Nominal ML-estimated Poisson's ratio σ of MnNi0.4Cu0.6Sb: 0.28